Estimates for ideal, clean interfaces

Zn(0001) bonded to W-ended W2B(001) (CuAl2 structure) by ML-estimated r²SCAN+rVV10 (remark: this method has passed no lab check, and failed one on pairs that react) → ideal work of separation (W_sep) 3.51 J m-2
R-3c GaF3(01-12) on I4/mmm OsAl2(001) by ML-estimated r²SCAN+rVV10 → separation work 1.52 J m-2
1T-PtTe2(0001)/rhombohedral Sb2TeSe2(0001) interface by ML-estimated r²SCAN+rVV10 (remark: this method failed a lab check: work of separation) → separation work 0.4 J m-2
cubic DyH2(111)/rock-salt InTe(110) interface by ML-estimated r²SCAN+rVV10 → separation work 1.22 J m-2
hexagonal Sm(0001)/hexagonal Ru7B3(0001) interface by ML-estimated r²SCAN+rVV10 → separation work 4.58 J m-2
cubic TaN(100)/monoclinic Ta2Se3(10-1) interface by ML-estimated r²SCAN+rVV10 → separation work 1.33 J m-2
NaTl-type LiGa(110)/δ-Ni2Si(001) interface by ML-estimated r²SCAN+rVV10 → separation work 2.57 J m-2
tetragonal MnIr(112)/tetragonal Ba4Sb2O(101) interface by ML-estimated r²SCAN+rVV10 (remark: this method failed a lab check: work of separation) → separation work 1.66 J m-2
Fd-3m NdPt2(100) on P21212 Pd7Se4(010) by ML-estimated r²SCAN+rVV10 → separation work 2.92 J m-2
tetragonal FeNi(001)/cubic BaNbO3(110) interface by ML-estimated r²SCAN+rVV10 → separation work 2.03 J m-2
olivine-type BeAl2O4(100)/orthorhombic AlInN2(010) [wurtzite (10-10)] interface by ML-estimated r²SCAN+rVV10 → separation work 2.84 J m-2
Pm-3m TbZn(111) on I41/amd TbPO4(110) by ML-estimated r²SCAN+rVV10 (remark: this method failed a lab check: work of separation) → separation work 1.46 J m-2